Values estimated by a neural network for possibly hypothetical materials (not first-principles results)

When PbSn0.5Ti0.5O3/NaTaO3 on KNbO3(001) is calculated with an ML model of a dielectric-dependent hybrid + spin-orbit coupling (remark: this method failed a lab check), the valence-band offset (first layer minus the second layer) is 0.87 eV.
We ran an ML model of a dielectric-dependent hybrid + spin-orbit coupling on β-Al0.75In0.25GaO3/β-Al1.25In0.25Ga0.5O3 on β-Ga2O3(010) (remark: this method failed a lab check) and found that its valence-band offset (first layer minus the second layer) is 0.15 eV.